However they are worded, all statements below give machine-learned estimates of the named method's results, not calculations or measurements. Some random noise has been added.

For the Na(110)-on-N-ended ε-TaN-type TaN(11-21) interface carrying Cl at 7.6 atoms per nm² (remark: this method has passed no lab check, and failed one on pairs that react), ML-estimated r2SCAN+rVV10 gives the relaxed adhesion energy (work per area to split the interface, minimized over which surface keeps the impurity) as 1.5 J/m2.
If ML-estimated r2SCAN+rVV10 is used for the In(101)/RuSi(110) (caesium chloride structure) interface with a sheet density of 1.1e15 O atoms per cm² (remark: this method has passed no lab check, and failed one on pairs that react), the resulting impurity-modified work of separation is 1.19 J/m2.
ML-estimated r2SCAN+rVV10 puts the relaxed separation energy per unit area for an overlayer of Sn(100) on SiC(11-20) (4H structure) with O at 3.7 atoms per nm² at the buried interface (remark: this method failed its lab check) at 2.69 J/m2.
This section concerns Pt3Sn(111) deposited over 2.1e14 atoms/cm² of Cl on rock salt-type TiC(001) (remark: not checked against measurements), whose work of adhesion (energy per area to part the interface into relaxed surfaces, leaving the impurity where the energy is lower) in ML-estimated r2SCAN is 0.8 J/m2.
